| formula | symmetry | system | theory | valence band maximum below the vacuum level [eV] |
|---|---|---|---|---|
| (001) Sr4P2O surface | Cmce | from the bulk band edges | ML-r2SCAN+rVV10 | 3.06 |
| lanthanum orthoniobate (LaNbO4) | P2_1/c | (100) surface plane, from the bulk band edges | ML-r²SCAN | 6.39 |